The ML-estimated thermal conductivity of SbS2 takes the value 3.24 W m⁻¹ K⁻¹.

Caption: BaIn4Se7 unit cell. ML-estimated thermal conductivity: 0.87 W/(m K).